Estimates, from a fitted model

For each compound: ML-estimated band gap [eV]; ML-estimated Debye temperature [K]; ML-estimated thermal conductivity [W/(cm K)]; ML-estimated volume modulus [GPa]; ML-estimated formation enthalpy per atom [eV/atom]
CoC₁.₉₂Zr₀.₀₈S₂N₂ = 2.99 256 0.037 20.2 0.09
NaNb₀.₈Rh₀.₂O₂F = 2.71 395 0.014 80 -2.75
EuCu₂SiS₃.₉₅O₀.₀₅ = 2.43 296 0.012 69 -1.14
Hg2Te4SiZn = 0.94 146 0.0063 33.0 -0.26
Cu₀.₂Sr₁.₈ZnWO₆ = 2.87 366 0.023 143 -2.62
Na₀.₈Li₀.₂FeS₂O₈ = 2.58 444 0.034 45.8 -1.73
CaFe₂N₂ = 0.72 420 0.08 108 -0.64
Ca₂O₈Si₂Ti = 4.64 526 0.024 98 -3.33
Ba₃FInO₄ = 4.11 287 0.014 78 -2.88
AuCl₃K = 1.72 137 0.0079 16.3 -1.11
BaIn2SnS6 = 2.14 229 0.008 37.5 -1.06
FeLiOSe = 1.03 300 0.055 49.1 -1.32
Al1.9ZnIn0.1Se4 = 3.23 275 0.028 47.9 -1.02
Mn₅Nb₃O₁₃ = 2.78 464 0.029 149 -2.53
P4HN7 = 4.98 672 0.15 112 -0.40
Se₀.₁O₀.₉ = 3.74 200 0.023 8.3 0.00